Estimates for ideal, clean interfaces

C15 ZrW2(110) on orthorhombic YF3(010) | ML-predicted r2SCAN+rVV10 (remark: this method failed a lab check: work of separation) | work per unit area to separate the interface into two free surfaces: 1.05 J m-2